Estimated by a model fitted to DFT

Within ML-r2SCAN meta-GGA, diffusion of interstitial chromium in polar orthorhombic HfO2 (q=+2) is found to have a migration barrier of 2.65 eV.
The sulfur–indium complex (SO–InY) in cubic Y2O3 (Ia-3, cubic) was studied in ML-HSE06 hybrid DFT, where its E_bind (energy released on pairing) for neutral pair from neutral constituents equals 0.77 eV.
The silicon–beryllium complex (SiAl–BeAl) in alpha-Al2O3 (R-3c, rhombohedral) was studied in ML-HSE06 hybrid DFT, where its E_bind (energy released on pairing) for EF = Ev + Eg/2 equals 0.64 eV.
Within ML-estimated HSE06 hybrid DFT, the chromium–sulfur complex (Cr_i–S_O) in rutile GeO2 (P42/mnm, tetragonal) is found to have an E_bind (energy released on pairing) for neutral pair from neutral constituents of 0.39 eV.
Ca on Al's site next to Se on N's site in wurtzite AlN (P63mc) was studied in ML-estimated HSE06 hybrid DFT, where its E_bind (energy released on pairing) for (Ca_Al-Se_N) (q = 0) formed from Ca_Al (q = -1) + Se_N (q = +1) equals 0.59 eV.
The tin–hafnium complex (SnB–HfB) in c-BN was studied in surrogate HSE06 hybrid DFT, where its E_bind (energy released on pairing) for (Hf_B-Sn_B) (q = +2) formed from Hf_B (q = +1) + Sn_B (q = +1) equals -0.74 eV.
Within ML-predicted HSE06 hybrid DFT, the vacancy–lutetium complex (VSi–LuSi) in tetragonal ZrSiO4 (I41/amd, tetragonal) (remark: shallow levels aren't counted) is found to have a (0/+1) level relative to the valence band maximum of 0.86 eV.
The sulfur–potassium complex (SC–KC) in 4H-SiC was studied in surrogate HSE06 hybrid DFT, where its E_bind (energy released on pairing) for (K_C-S_C) (q = +1) formed from K_C (q = -1) + S_C (q = +2) equals 1.36 eV.
Within ML-estimated HSE06 hybrid DFT, Ba on Ga's site next to Fe on Ga's site in beta-Ga2O3 (C2/m) is found to have an E_bind (energy released on pairing) for Fermi level at the host's own trapped hole's level of 0.02 eV.
Within ML-predicted HSE06 hybrid DFT, As on N's site next to Te on N's site in wurtzite GaN (P63mc) (remark: shallow levels aren't counted) is found to have a (+1/+2) level relative to the valence band maximum of 0.54 eV.
Within ML-estimated HSE06 hybrid DFT, Mg on Si's site next to S on N's site in Si2N2O (Cmc21) is found to have an E_bind (energy released on pairing) for (Mg_Si-S_N) (q = 0) formed from Mg_Si (q = -1) + S_N (q = +1) of 1.69 eV.
The sulfur–gallium complex (SO–GaSc) in cubic Sc2O3 (Ia-3, cubic) was studied in surrogate HSE06 hybrid DFT, where its E_bind (energy released on pairing) for (Ga_Sc-S_O) (q = -2) formed from Ga_Sc (q = -2) + S_O (q = 0) equals 0.95 eV.
Diffusion of interstitial aluminum in zinc-blende ZnS (q=+1) was studied in estimated r2SCAN meta-GGA, where its migration barrier equals 1.04 eV.
Within ML-estimated r2SCAN meta-GGA, diffusion of interstitial hafnium in orthorhombic YF3 (q=+2) is found to have a migration barrier of 1.94 eV.
Interstitial K next to interstitial Li in α-quartz SiO2 (P3221) was studied in ML-HSE06 hybrid DFT, where its E_bind (energy released on pairing) for (K_i-Li_i) (q = +2) formed from K_i (q = +1) + Li_i (q = +1) equals -1.02 eV.
The vacancy–phosphorus complex (VAs–PAl) in zinc-blende AlAs (F-43m, cubic) was studied in ML-HSE06 hybrid DFT, where its E_bind (energy released on pairing) for (P_Al-Va_As) (q = +1) formed from P_Al (q = 0) + Va_As (q = +1) equals 1.72 eV.
Within ML-estimated HSE06 hybrid DFT, the indium–gallium complex (InW–GaW) in 2H-WS2 is found to have an E_bind (energy released on pairing) for (Ga_W-In_W) (q = -4) formed from Ga_W (q = -2) + In_W (q = -2) of -1.59 eV.
Ag on Zn's site next to Br on O's site in wurtzite ZnO (P63mc) was studied in surrogate HSE06 hybrid DFT, where its E_bind (energy released on pairing) for p-type limit, EF = Ev equals 0.14 eV.
Within surrogate HSE06 hybrid DFT, Ni on Mo's site next to Sn on Mo's site in 2H-MoS2 (P63/mmc) is found to have an E_bind (energy released on pairing) for neutral pair from neutral constituents of 0.14 eV.
Within ML-estimated r2SCAN meta-GGA, diffusion of interstitial molybdenum in zinc-blende InP (q=+1) is found to have a migration barrier of 1 eV.
Within ML-HSE06 hybrid DFT, the vacancy–vacancy complex (VZr–VHf) in monoclinic HfZrO4 (Pc, monoclinic) (modeled as an ordered alloy) (remark: shallow levels aren't counted) is found to have a (−8/−6) level relative to the valence band maximum of 2.55 eV.
Within ML-predicted HSE06 hybrid DFT, the tin–silver complex (SnIn–AgIn) in monoclinic InGaZnO4 (P2/m, monoclinic) (modeled as an ordered alloy) is found to have an E_bind (energy released on pairing) for (Ag_In-Sn_In) (q = +1) formed from Ag_In (q = 0) + Sn_In (q = +1) of 0.12 eV.
Ta migration by the interstitial mechanism in ZrO2 (P42/nmc) (tetragonal, charge +2) was studied in estimated r2SCAN meta-GGA, where its migration barrier equals 1.89 eV.
The tungsten–silicon complex (WSn–SiO) in rutile SnO2 was studied in estimated HSE06 hybrid DFT (remark: shallow levels aren't counted), where its (+4/+6) level relative to the valence band maximum equals 0.9 eV.